These calculated values have been blurred a little, so none is exact.

Turning to Ge$_{\mathrm{Si}}$–As$_{\mathrm{Si}}$ in 4H-SiC, the approximate hybrid DFT (HSE06) association energy for neutral defects (isolated defects minus complex) amounts to 0.44 eV.
Estimated lowest calculated energy vs. the NN pair (charge +1, separation 3.87 Å) for Al on Ti's site next to a vacancy of O in anatase TiO2 (I41/amd) (approximate DFT (r2SCAN)): 0.1 eV.
The approximate PBE0 prediction for the association energy for Si$_{\mathrm{Hf}}$′′ + Y$_{\mathrm{Hf}}$′ -> (Si$_{\mathrm{Hf}}$-Y$_{\mathrm{Hf}}$)′′′ (isolated defects minus complex) of Si on Hf's site next to Y on Hf's site in monoclinic HfO2 (P21/c) (remark: some electrons of Si_Hf–Y_Hf(-3) may be the host's own; some electrons of Si_Hf(-2) may be the host's own) is about -0.2 eV.
Question: For the CuAlO$_2$ (01$\bar{1}$2) [R$\bar{3}$m]/RbN$_3$ (112) [I4/mcm] heterojunction, what is the valence band offset of CuAlO$_2$ with respect to RbN$_3$ in approximate r2SCAN+rVV10 with HSE06 band edges? Answer: about 1.65 eV.
Applied to Ge$_{\mathrm{Si}}$–B$_{\mathrm{C}}$ in 4H-SiC, approximate DFT (r2SCAN) gives the lowest calculated energy vs. the NN pair (charge -1, separation 3.61 Å) as about 0.0 eV.
What does approximate r2SCAN+rVV10 with HSE06 band edges give for the conduction band offset of BaTiO$_3$ with respect to HfS$_3$ of the BaTiO$_3$ (110) [P4mm]/HfS$_3$ (001) [P2$_1$/m] heterojunction? about 0.71 eV.
